| formula | symmetry | system | method | remark | result |
|---|---|---|---|---|---|
| HgAu2PbSe4 | I222 | - | ML-r²SCAN+rVV10 | - | CBM effective mass 0.42 m₀ |
| a-Ti0.52Ni0.48 | - | - | ML-r2SCAN | a learned potential made the glass | density ρ 6.42 g/cm^3 |
| BaF5Tl | C2/c | at T = 300 K | ML-r2SCAN | - | isotopically pure lattice thermal conductivity 1.17 W/(m K) |
| K-terminated potassium magnesium fluoride (001) (cubic perovskite type) covered by palladium (111) | - | - | ML-r²SCAN+rVV10 with HSE06 band edges | - | n-type Schottky barrier height 5.92 eV |
| Ba-doped Au at 650 K | - | - | ML-r2SCAN | - | free energy change per solute atom on segregation from the bulk to grain boundaries -1.62 eV |
| silver (111) contact to ML α-In2Se3 (tetrahedral indium down) | - | - | ML-r²SCAN+rVV10 with HSE06 band edges | this method failed a lab check | n-type Schottky barrier height 0.17 eV |
| bilayer GeTe2 | - | - | ML-r²SCAN+rVV10 | this method failed a lab check | reversible work of separation per unit interface area 0.334 J m⁻² |
| GeNi6S2 | I4mm | Ge–Ni antisite pair, charge: 0 | ML-r2SCAN | - | formation energy of a close antisite pair 2.09 eV |
| amorphous In74Hf14Sn12 oxide | - | - | ML-r²SCAN+rVV10 | a learned potential made the glass | density ρ 7.24 g/cm^3 |
| yttrium dihydride–3C-SiC (001) interface | - | - | ML-r²SCAN with HSE06 band edges | this method failed a lab check | n-type Schottky barrier height 0.43 eV |
| Sc3TaH8 | I4/mmm | - | ML-r2SCAN | - | modulus of rigidity (G) 63 GPa |
| melt-quenched amorphous Ge0.08Te0.72Se0.2 | - | - | ML-r²SCAN+rVV10 | a learned potential made the glass | density ρ 5.38 g/cm^3 |
| melt-quenched amorphous Zr0.52Ti0.26Y0.22O1.89 | - | - | ML-r²SCAN+rVV10 | a learned potential made the glass | ΔE_form -3.64 eV/atom |
| melt-quenched amorphous Sn0.04Sb0.08Se0.88 | - | - | ML-r²SCAN with HSE06's shift | a learned potential made the glass; this method failed a lab check | predicted optical band gap Eg from the Tauc plot 1.29 eV |
| C4H12Cl2O9SU | C2/m | - | ML-r²SCAN+rVV10 | - | predicted band gap 2.47 eV |
| melt-quenched amorphous Sb0.18Te0.19Se0.63 | - | - | an ML model of a learned potential | - | density ρ 5.05 g/cm^3 |
| AgBi2Se6TlZn2 | I222 | temperature: 300 | ML-r2SCAN | - | direction-averaged phonon thermal conductivity of the isotopically pure crystal at 300 K from the Boltzmann transport equation with r2SCAN 0.35 W/(m K) |
| melt-quenched amorphous Sr0.57Si0.38Ti0.05O1.43 | - | - | ML-HSE06 | a learned potential made the glass | predicted gap with tail states 4.99 eV |
| Ag4CaPd5Sn2(21-30) | P6/mmm | - | ML-r2SCAN | - | surface energy 1.06 J m⁻² |
| melt-quenched amorphous silicon magnesium lanthanum aluminum oxynitride (Mg/(Si+Mg+La+Al) = 0.29, La/(Si+Mg+La+Al) = 0.1, Al/(Si+Mg+La+Al) = 0.09, N/(N+O) = 0.2) | - | - | ML-r2SCAN | a learned potential made the glass | ε(0) 9.4 |
| melt-quenched amorphous Ga0.14Si0.09Se0.77 | - | - | ML-r²SCAN+D3 | a learned potential made the glass | energy of formation per atom -0.26 eV/atom |
| K2O14P2Sc2Sn3 | P2_1/c | - | an ML model of an optimally tuned hybrid with spin-orbit coupling | - | predicted band gap 5.39 eV |
| LaYCuGa | P4mm | - | ML-r2SCAN | - | intraband plasma frequency 3.62 eV |
| melt-quenched amorphous Ge0.06Si0.19S0.75 | - | - | ML-r²SCAN+D3 | a learned potential made the glass | energy of formation per atom -0.40 eV/atom |